ML-r²SCAN, quasi-harmonic to first order gives monoclinic Sc₂SiO₅ (#15) a mean linear thermal expansion coefficient at 300 K from r2SCAN of 5.1 10⁻⁶/K.
ML-r²SCAN+D3 gives amorphous Sb₁₄Te₈₆ (remark: a learned potential made the glass) a formation energy of 0.07 eV atom⁻¹.
ML-r²SCAN gives the (101) surface of Mg8CoB8Pd7Pt16 (Amm2) a vacuum work function of 4.59 eV.
an ML model of the study of a defect (r²SCAN+rVV10, against HSE06's band edges) predicts that C_Sb in cubic indium aluminum antimonide In₇AlSb₈ (#216) (remark: further charges may be stable) has a defect formation energy at mid-gap under the most favorable growth conditions of 2.81 eV.